Estimates from a network trained on simulations for materials that may not exist (not simulated directly).

We ran an ML model of a dielectric-dependent hybrid+SOC on the interface of KTa₀.₂₅Nb₀.₇₅O₃ with KTaO₃, (001) orientation, at the in-plane lattice constant of SrZr₀.₇₅Sn₀.₂₅O₃ (remark: this method failed a lab check) and found that its E_v(KTa₀.₂₅Nb₀.₇₅O₃) - E_v(KTaO₃) is 0.17 eV.